# A fitted model's guesses for real and hypothetical materials (not first-principles results)

ML-r2SCAN meta-GGA predicts that Ca₄NiZn₃ (No. 25) has a C33 of 52 GPa.

ML-r2SCAN meta-GGA predicts that Ti₄Cr₂Ga₅PS (No. 139) has a worst-axis ρ_0λ of 53 ×10⁻¹⁶ Ω m².

ML-r2SCAN meta-GGA gives Ce₂Zn₂Ga (No. 71) a predicted electronic band gap E_g with SOC included of 0.00 eV.

ML-r2SCAN meta-GGA predicts that SrCaMg₂Zn₂ (No. 164) has a transverse contraction ratio of 0.259.

ML-r2SCAN meta-GGA predicts that BaAgSF (No. 67) has a universal anisotropy factor A_U of 0.43.

ML-r2SCAN meta-GGA gives Ca₂Cu₃Si₂ (No. 12) a figure of merit ρ_0λ of 18.5 ×10⁻¹⁶ Ω m².

ML-r²SCAN with HSE06 band edges predicts that Fe_Ga in GaP (gallium monophosphide) (No. 186) (remark: further charges may be stable) has a donor ionization energy (+/0) of 2.26 eV.

ML-r2SCAN meta-GGA gives ScIrAsAg (No. 216) a largest on-site spin moment (sphere-integrated) of 0.29 Bohr magnetons.

ML-HSE06 hybrid DFT gives NaSn₂Br₅ (No. 65) a predicted electronic band gap E_g with SOC included of 2.04 eV.

ML-r2SCAN meta-GGA gives MgMnPt4Al2 (C2/m) a ratio of bulk modulus to shear modulus of 2.74.

ML-r2SCAN meta-GGA gives GaTiSbO₆ (No. 163) a specific heat capacity at constant volume c_V (T = 298 K) of 0.489 J/(g K).

ML-r²SCAN shifted to the HSE06 gap predicts that BiAsS₃ (No. 33) has a double refraction for 589 nm light of 0.32.

ML-r2SCAN meta-GGA gives YZn₂Cr₂Cl (No. 160) a C12 of 42 GPa.

ML-r²SCAN with HSE06 band edges predicts that La5Si3 on ZnO(0001) (remark: this method failed a lab check) has a Φ_Bp of 3.05 eV.

ML-r2SCAN meta-GGA gives La₂Mg₃Pt₆Au₄ (No. 65) a worst-axis ρ_0λ of 26.8 ×10⁻¹⁶ Ω m².

ML-r²SCAN+U gives NiGe(PO4)2 (P21/m) a F_vib(200 K) of 89.1 meV/atom.

ML-r²SCAN shifted to the HSE06 gap + spin-orbit coupling gives Al2Bi2TeO9 (P-1) a direct absorption coefficient at 589 nm of 0.0 per μm.

ML-r2SCAN meta-GGA predicts that LaCuTe₂ (No. 14) has an intensity of the strongest IR band of 176 km/mol.

ML-r2SCAN meta-GGA predicts that Zr₉In₂SnC₆ (No. 164) has a r.m.s. Fermi speed of 5.53 ×10⁵ m/s.

ML-r²SCAN+rVV10 predicts that Ba2FeSbS5 (Pnma) (at 300 K) has a percentage of lattice thermal conductivity from wave-like tunnelling of 9.6.

ML-r2SCAN meta-GGA predicts that NiIrSb (P63/mmc) has a solar energy absorption of an opaque layer of 45.2 %.

ML-r²SCAN shifted to the HSE06 gap gives CsSn(SO4)2 (P-42m) a n(589 nm) of 1.69.

ML-r²SCAN+U shifted to the HSE06 gap gives K2CdU2O7 (P212121) a direct absorption coefficient at 589 nm of 0.0 per μm.

ML-r2SCAN meta-GGA predicts that LaMg₂Zn₂Ga₂ (No. 166) has a 550 nm reflectance of 56.1 %.

ML-r2SCAN meta-GGA gives Ca₃Ti₆RhN₂ (No. 166) a 550 nm reflectance of 48.6 %.

ML-r2SCAN meta-GGA predicts that NaIn₃O₅ (No. 62) has a band-gap shift per unit pressure of 37 meV/GPa.

ML-r²SCAN + spin-orbit coupling predicts that Ag₂GeCl₆ (No. 46) has a spin-splitting parameter α of the valence band of 0.0794 eV Å.

ML-r2SCAN meta-GGA gives AgTe(AsO₄)₂ (No. 12) (at a temperature of 300 K) a specific-heat-weighted anharmonic phonon linewidth in percent of frequency of 5.13.

ML-r2SCAN meta-GGA gives LaY4Ru5 (P4/mmm) a lowest bulk plasmon energy of 11.2 eV.

ML-r2SCAN meta-GGA gives Ru₃IrO₆ (No. 148) a hole density-of-states effective mass of 7.5 m0.

ML-r2SCAN meta-GGA predicts that LaAgSi2 (P-3) has a visible light transmittance of a 10 nm film of 24.2 %.

ML-r²SCAN+U+rVV10 shifted to the HSE06 gap predicts that Rb2LiFeBr6 (Fm-3m) has a RI (long-wavelength limit) of 1.98.